Compound  Symmetry  Theory  Surface energy per unit area [J/m2]
(001)-oriented orthorhombic Mn-Ni-Al compound Mn3NiAl4 surface  Immm  ML-r²SCAN  1.73
(11-1)-oriented monoclinic palladium tin telluride PdSnTe4 surface  P2/m  ML-r2SCAN+rVV10  0.41